Estimates, from a fitted model

# ML-estimated volume per atom [Å³]; ML-estimated thermal conductivity κ [W/m·K]
F5PRh = 14.11, 2.0
Sr2P7Cl = 23.2, 1.8
Fe0.24Mn2.76GaN = 11.88, 7.0
La2ReAgO6 = 13.79, 1.8
YMn2TlNi2O7 = 11.69, 2.6
Nd3Ge2S8Br = 23.5, 0.9
NbGaF6 = 18.17, 1.2
AlCoCCl4O = 24.0, 1.8